Q: What does ML-r²SCAN give for cubic AlZn2Fe4Ni2 (Fm-3m)?
A: The room-temperature resistivity is 11.6 micro-ohm cm.

Task: estimate the ML-r²SCAN result for orthorhombic ZnGa (Pnma).
Answer: room-temperature resistivity 9.3 micro-ohm cm